potassium indium plutonium bromide K2InPuBr6 [P2_1/c]
functional: ML-r²SCAN+U
conduction-band effective mass: 34 m0

FrSiOF3 [P21/c]
functional: ML-DFT-r2SCAN
conduction-band effective mass: 0.4 m0